ML-r2SCAN meta-GGA predicts that paired Mn-on-Zr and Zr-on-Mn antisites in Zr2MnIn (P4/mmm, #123) (charge: 0) has an energy to exchange two nearby atoms of 0.89 eV. ML-r2SCAN meta-GGA gives paired Sc-on-In and In-on-Sc antisites in Sc3In (Pmmn, #59) (charge: 0) an energy to exchange two nearby atoms of 1.50 eV.